ML-DFT-r2SCAN predicts that the (100) surface of RuZr3O8 (space group Pban) has an ionization potential of 5.66 eV.
ML-r2SCAN+rVV10 gives amorphous Al45Ca35La20 oxide (remark: a learned potential made the glass) a density of 3.82 g/cm³.
ML-DFT-r2SCAN predicts that a (103)-oriented surface of VPd₂ (space group I4/mmm) has a work function of 4.63 eV.
ML-r2SCAN with HSE06 band edges gives EuSi2 on Si(111), with segregated O (remark: this method failed a lab check) an electron barrier of 0.52 eV.
ML-r2SCAN+rVV10 predicts that non-crystalline 41.8Nb₂O₅·34TeO₂·14.2TiO₂·9.9SiO₂ (remark: a learned potential made the glass) has a Young's modulus of 65 GPa.
ML-DFT-r2SCAN predicts that Y3VO7 (space group Imm2) has a hole mass of 2.35 m_e.
ML-DFT-r2SCAN gives Li₂GaB₂ (space group R-3m) a shear modulus of 48.9 GPa.
ML-DFT-r2SCAN predicts that Ca2SrTeO6 (space group P21/c) has a static dielectric constant of 14.1.
an ML model of a learned potential gives non-crystalline Si₀.₆₂La₀.₃₁Ti₀.₀₇O₀.₉₂₃N₀.₆₁₅ a density of 4.16 g/cm³.
ML-DFT-r2SCAN predicts that SrZn3SnSbF7 (space group P21/c) (at 300 K) has an isotopically pure lattice thermal conductivity of 0.91 W/(m K).
ML-r2SCAN+D3 predicts that non-crystalline Ge₂₅Si₇S₆₈ (remark: a learned potential made the glass) has a predicted gap without tail states of 2.43 eV.
ML-RPBE gives a (001)-oriented surface of NdMo₂As₂C (space group P4/mmm) an adsorption energy of H by RPBE of -0.06 eV.